compound	symmetry	theory	result
pyrochlore Dy2Tc2O7	-	ML-r2SCAN	vibrational free energy (1000 K) -227 meV/atom
Zr2Ag3InSn4	P-4m2	ML-r2SCAN	reflectance (550 nm) 57.5 %